Machine-learning estimates, not calculations

formula  functional  remark  work of separation [J/m²]
I-42d CaGeN2(001) on P-43m Cu3NbS4(100)  ML-estimated r²SCAN+rVV10  -  1.2
tetragonal Sn(100) on a η′-Cu6Sn5(110) substrate  ML-estimated r²SCAN+rVV10  -  1.4
fcc Pt(100) on a rhombohedral SnSb2Te4(0001) substrate  ML-estimated r²SCAN+rVV10  this method failed a lab check: work of separation  2
Cmcm CaAg(001) on P-6m2 TaN(10-10)  ML-estimated r²SCAN+rVV10  -  1.8
cubic Ba3SnO(100) on an orthorhombic LaGaO3(100) substrate  ML-estimated r²SCAN+rVV10  this method failed a lab check: work of separation  1.4
bcc W(100) on a cubic ScPt(110) substrate  ML-estimated r²SCAN+rVV10  -  4
TaN(11-20) [P-6m2] on a C15 ScNi2(111) substrate  ML-estimated r²SCAN+rVV10  -  3.9
orthorhombic Pd2B(101) on a cubic YH2(110) substrate  ML-estimated r²SCAN+rVV10  -  2.8
Sc(0001) in contact with TiSi(110)  ML-estimated r²SCAN+rVV10  this method has passed no lab check, and failed one on pairs that react  2.9
cubic ScS(100) on a cubic HfB12(111) substrate  ML-estimated r²SCAN+rVV10  -  3.2
marcasite-type CuSe2(010) on a cubic YSe(100) substrate  ML-estimated r²SCAN+rVV10  -  1.8
Cmcm SrSn(111) on P4/mmm MnIr(112)  ML-estimated r²SCAN+rVV10  -  2.5